# Learned estimates of DFT results for materials that may not exist (not first-principles results)

According to ML-DFT-r2SCAN, the interface between Nb3Sb and InGaAs2 (110) has an interfacial energy γ of 0.8 J/m2.
At the ML-DFT-r2SCAN level, CoSi on Cd2SeTe(001) shows an interfacial energy γ of 1.8 J/m2.
According to ML-DFT-r2SCAN, the interface between Pd5B2 and GaN (0001) has an interfacial energy γ of 1.3 J/m2.
According to ML-DFT-r2SCAN, the interface between TiTe and Si (001), with interfacial F has an interfacial energy γ of -0.4 J/m2.
At the ML-DFT-r2SCAN level, the interface between ZrAl3 and O-terminated diamond (111) shows an interfacial energy γ of -5.6 J/m2.
According to ML-DFT-r2SCAN, the interface between Er5Si3 and Si (001), with interfacial O has an interfacial energy γ of -0.6 J/m2.
According to ML-DFT-r2SCAN, Zr on H-terminated diamond(111) has an interfacial energy γ of 0.8 J/m2.
At the ML-DFT-r2SCAN level, ScZn on InGaAs2(001) shows an interfacial energy γ of -0.8 J/m2.
At the ML-DFT-r2SCAN level, the interface between AuAl2 and Si (110), with interfacial Mg shows an interfacial energy γ of 0.9 J/m2.
At the ML-DFT-r2SCAN level, the interface between Ni2P and ZnO (10-10) shows an interfacial energy γ of 1.2 J/m2.
At the ML-DFT-r2SCAN level, the interface between Hf2Pd and ZnO (10-10) shows an interfacial energy γ of -3.6 J/m2.
According to ML-DFT-r2SCAN, the interface between ZrH and GaN (000-1) has an interfacial energy γ of -1.6 J/m2.
At the ML-DFT-r2SCAN level, Zn on 4H-SiC(0001) shows an interfacial energy γ of 1.7 J/m2.
At the ML-DFT-r2SCAN level, the interface between PdGa5 and AlN (10-10) shows an interfacial energy γ of 1.6 J/m2.
According to ML-DFT-r2SCAN, the interface between Ni2Ga3 and ZnTe (001) has an interfacial energy γ of 1.1 J/m2.
According to ML-DFT-r2SCAN, the interface between YPt3 and AlGaAs2 (001) has an interfacial energy γ of 0.2 J/m2.